Rough figures, taken from calculations and perturbed at random.

For the pair binding energy (positive if bound) for P_Si^{+} + P_Si^{+} ⇌ (P_Si–P_Si)^{2+} for a pair made of silicon-site phosphorus and silicon-site phosphorus (P_Si–P_Si) in sinoite (Si2N2O), the approximate HSE06 value is -0.8 eV.
[approximate r2SCAN] The energy change on moving the impurity from the main interface site to the Ge site in the second atomic layer of Si0.5Ge0.5 for Sn in place of Ge or Si at the interface of Si0.5Ge0.5 on Si(001) (1.69×10¹⁴ per cm²) (remark: the alloy is an ordered stand-in) is 0.0 eV.
[approximate r2SCAN] The 3D migration energy Em (upper bound) for interstitial hafnium (Hf_i) diffusion in zircon-type ZrSiO4 (I4_1/amd, tetragonal, +2 charge state) (remark: In r2SCAN a form with the displaced host atom further from the guest, or the host further rearranged, lies up to 0.1 eV below the lowest compact form) is about 2.50 eV.
Applied to As for Si in plane 3 (site 1, with 4 Si as neighbours) at a contact of amorphous Mo0.33Si0.67 on Si, sample 1, approximate HSE06 + spin-orbit coupling gives the ΔΦBn as about -0.51 eV.
Q: What is the approximate r2SCAN free energy of grain boundary segregation for Ni dissolved in Ag at 800 K? A: about -0.38 eV.
The approximate HSE06 prediction for the partition energy in Al0.5Ga0.5As relative to GaAs of the copper interstitial at the interface between Al0.5Ga0.5As and the GaAs(001) substrate (1.56·10¹⁴ at./cm²) is about -0.22 eV.
Estimated pair binding energy (positive if bound) for Y_Hf^{0} + V_O^{2+} ⇌ (Y_Hf–V_O)^{2+} for Y on Hf's site next to a vacancy of O in HfO2 (Pca21) (approximate HSE06): 0.42 eV.
Approximate r²SCAN (VASP, unrelaxed, k points: 4, spin orbit: False) ΔΦBn for In for Si in plane 1 (site 1, with 3 Ti and 3 Si as neighbours) at a contact of amorphous Ti0.50Si0.50 on Si, sample 11: 0.0 eV.
